Estimates, from a fitted model

# ML-estimated tensile modulus [GPa]; ML-estimated heat of formation [eV/atom]; ML-estimated total thermal conductivity [W/(m K)]; ML-estimated bulk modulus B [GPa]
LiH3Se2: 15.7 -0.42 2.66 11
NaPd: 60 -0.16 138 58
Ba<sub>5</sub>Gd<sub>2</sub>Nb<sub>2</sub>O<sub>18</sub>Sr<sub>5</sub>: 126 -3.26 1.10 100
N<sub>2</sub>SSn<sub>2</sub> (space group Cmc2<sub>1</sub>): 145 -0.15 12.2 100
C<sub>3</sub>Ge<sub>4</sub>Ti<sub>3</sub>Zr<sub>4</sub>: 245 -0.92 21.8 160
B<sub>3</sub>Rh<sub>2</sub>: 287 -0.29 40.0 260
Ti<sub>0.8</sub>V<sub>0.2</sub>C: 471 -0.88 31.6 250
Al<sub>0.8</sub>Co<sub>6.32</sub>Nb<sub>0.836</sub>Mn<sub>0.044</sub>: 221 -0.17 22.2 190
Al<sub>5</sub>Co<sub>4</sub>Cu (space group Pm-3m): 233 -0.49 51 160
Fe0.8Ga0.2VO4: 125 -2.12 3.85 110